{"formula": "orthorhombic AgZn11Al14Dy2", "sg": "No. 38", "xc": "ML-r2SCAN", "CIE 1976 lightness": 88.2}
{"formula": "tetragonal AlLaZr2", "sg": "No. 99", "xc": "ML-r2SCAN", "CIE 1976 lightness": 82.7}